These calculated values have been blurred a little, so none is exact.

For reference, the approximate r²SCAN binding energy of the complex for (Mg_Hf–Si_Hf)⁰ formed from Mg_Hf⁻ + Si_Hf⁺ (> 0 is attractive) for substitutional Mg on the Hf site adjacent to substitutional Si on the Hf site in ordered Hf0.5Zr0.5O2 (Pc, monoclinic, long-range-ordered alloy) (remark: the host may rearrange around Mg_Hf–Si_Hf(0)) is about 1.65 eV.
Method: approximate HSE; property: binding energy of the complex for (C_O–Cu_i)⁺ formed from C_O⁰ + Cu_i⁺ (> 0 is attractive); structure: C on O's site next to interstitial Cu in α-Al2O3 (R-3c) (remark: a level of C_O–Cu_i may be missing); value: 1.9 eV.
The approximate HSE value of the binding energy of the complex for (Al_Si–C_i)⁻ formed from Al_Si⁻ + C_i⁰ (> 0 is attractive) for an Al substitutional adjacent to the C interstitial in diamond cubic Si (remark: Al_Si–C_i can rearrange into a lower defect) is 0.51 eV.
The approximate HSE data give the binding energy of the complex for (P_Si–S_C)³⁺ formed from P_Si⁺ + S_C²⁺ (> 0 is attractive) for substitutional P on the Si site adjacent to substitutional S on the C site in 4H-SiC as about -1.6 eV.
For reference, the approximate HSE binding energy of the complex for (N_O–H_i)⁺ formed from N_O⁰ + H_i⁺ (> 0 is attractive) for substitutional N on the O site adjacent to the H interstitial in alpha-quartz SiO2 (P3221, trigonal) is about 1.02 eV.
In the case of substitutional Fe on the Ga site adjacent to substitutional Ge on the Ga site in β-Ga2O3, the binding energy of the complex for (Fe_Ga–Ge_Ga)²⁺ formed from Fe_Ga⁺ + Ge_Ga⁺ (> 0 is attractive) from approximate HSE is about -0.8 eV.
We consider substitutional La on the Ca site adjacent to a F vacancy defect in fluorite CaF2 (remark: La_Ca–v_F(+2) is lower with its parts further apart), for which the approximate PBE0 binding energy of the complex for (La_Ca–Vac_F)²⁺ formed from La_Ca⁺ + Vac_F⁺ (> 0 is attractive) is about -0.48 eV.
Entry for interstitial H next to interstitial H in BN (F-43m): approximate HSE binding energy of the complex for Fermi energy at the valence band edge (> 0 is attractive) = -0.38 eV.
In approximate HSE, the binding energy of the complex for (Vac_Si–F_i)⁻ formed from Vac_Si⁰ + F_i⁻ (> 0 is attractive) associated with a Si vacancy defect adjacent to the F interstitial in zinc-blende Si0.5Ge0.5 (long-range-ordered alloy) (remark: v_Si–F_i(-1) can rearrange into a lower defect; F_i can rearrange into a lower defect) is 1.07 eV.
If approximate PBE0 is used for Y on Ca's site next to interstitial F in CaF2 (Fm-3m) (remark: the host may rearrange around Y_Ca–F_i(-1)), the resulting binding energy of the complex for (Y_Ca–F_i)⁻ formed from Y_Ca⁰ + F_i⁻ (> 0 is attractive) is about 0.44 eV.
Modelling an Al vacancy defect adjacent to an As vacancy defect in zinc-blende AlAs (F-43m, cubic) (remark: v_Al can rearrange into a lower defect) with approximate r²SCAN, one finds that the binding energy of the complex for (Vac_Al–Vac_As)²⁻ formed from Vac_Al³⁻ + Vac_As⁺ (> 0 is attractive) is about 2.26 eV.
